Surrogate-model predictions

Within ML-predicted r2SCAN+rVV10, cubic Ba3SnO (111) deposited on tetragonal Y2BiO2 (101) is found to have an interface separation energy of 1.5 J/m^2.
Within ML-predicted r2SCAN+rVV10, orthorhombic nickel monosilicide (001) deposited on rhombohedral Bi4Se3 (0001) is found to have an interface separation energy of 0.9 J/m^2.
cubic AuZn (100) deposited on tetragonal Ta3B2 (100) was studied in ML-predicted r2SCAN+rVV10, where its interface separation energy equals 3.8 J/m^2.
Within ML-predicted r2SCAN+rVV10, Pa-3 PdSb2(111) on F-43m CdTe(111)B (remark: this method failed a lab check: work of separation) is found to have an interface separation energy of 1.4 J/m^2.
tetragonal trinickel phosphide (110) deposited on tetragonal Ba2ZnN2 (001) was studied in ML-predicted r2SCAN+rVV10 (remark: this method failed a lab check: work of separation), where its interface separation energy equals 1.2 J/m^2.
Within ML-predicted r2SCAN+rVV10, rhombohedral titanium(III) oxide (0001) deposited on trigonal discandium carbide (0001) is found to have an interface separation energy of 1.7 J/m^2.
Within ML-predicted r2SCAN+rVV10, Heusler Co2MnSn (111) deposited on monoclinic SrGa4O7 (110) (remark: this method failed a lab check: work of separation) is found to have an interface separation energy of 2.1 J/m^2.
Within ML-predicted r2SCAN+rVV10, orthorhombic nickel germanide (001) deposited on tetragonal Zr3Te (110) is found to have an interface separation energy of 4.3 J/m^2.
Pm-3m ScRh3(100) on Pnma CaZrO3(001) was studied in ML-predicted r2SCAN+rVV10 (remark: this method failed a lab check: work of separation), where its interface separation energy equals 1.7 J/m^2.
Within ML-predicted r2SCAN+rVV10, fcc cobalt (110) deposited on cubic scandium oxide (110) (remark: this method failed a lab check: work of separation) is found to have an interface separation energy of 2 J/m^2.
I4/mmm NbGa3(101) on I4/mcm CoSn2(101) was studied in ML-predicted r2SCAN+rVV10, where its interface separation energy equals 2.1 J/m^2.
a vanadium (110) coating on rutile-type titanium dioxide (101) was studied in ML-predicted r2SCAN+rVV10 (remark: this method failed a lab check: a work of adhesion's change between two substrates), where its work of interfacial separation per unit area equals 3.2 J/m^2.